Estimates for ideal, clean interfaces

Formula & Theory & Remark & Result \\
\hline
Fm-3m TiC(100) on Pnnm FeAs2(101) & ML-r2SCAN+rVV10 & this method failed a lab check: work of separation & work of interfacial separation 2.3 J m⁻² \\
wurtzite-structured BeO(11$\bar{2}$0)/Zr(0001) interface & ML-r2SCAN+rVV10 & this method failed a lab check: a work of adhesion's change between two substrates & work of separation (WoS) 1.32 J m⁻² \\
Cmcm CaAg(001) on I-42d AgAlS2(101) & ML-r2SCAN+rVV10 & this method failed a lab check: work of separation & work of interfacial separation 1.62 J m⁻² \\
VN(100)/NdOCl(001) junction & ML-r2SCAN+rVV10 & this method failed a lab check: work of separation & work of interfacial separation 0.46 J m⁻² \\
Pb(100)/TaAs(001) junction & ML-r2SCAN+rVV10 & - & work of interfacial separation 2.6 J m⁻² \\
Si-terminated W5Si3-structured Mo$_{5}$Si$_{3}$(110)/Pd(001) interface & ML-r2SCAN+rVV10 & this method has passed no lab check, and failed one on pairs that react & work of separation (WoS) 4.12 J m⁻² \\
Sc$_{4}$C$_{3}$(100)/t-HfO$_{2}$(001) junction & ML-r2SCAN+rVV10 & - & work of interfacial separation 1.99 J m⁻² \\
Pnma NdBO3(100) on R-3c AlF3(0001) & ML-r2SCAN+rVV10 & - & work of interfacial separation 1.25 J m⁻² \\
Sn-terminated 211 MAX-structured Ti$_{2}$SnC(0001)/CuPd(110) interface & ML-r2SCAN+rVV10 & this method has passed no lab check, and failed one on pairs that react & work of separation (WoS) 2.98 J m⁻² \\
RuAl(100)/Ag$_{2}$O(100) junction & ML-r2SCAN+rVV10 & this method failed a lab check: work of separation & work of interfacial separation 3.97 J m⁻² \\
Ru-terminated caesium chloride-structured RuSi(111)/W(110) interface & ML-r2SCAN+rVV10 & this method has passed no lab check, and failed one on pairs that react & work of separation (WoS) 4.63 J m⁻² \\
P-3m1 BaMg2Bi2(0001) on Fddd Sc2Te3(001) & ML-r2SCAN+rVV10 & - & work of interfacial separation 0.56 J m⁻² \\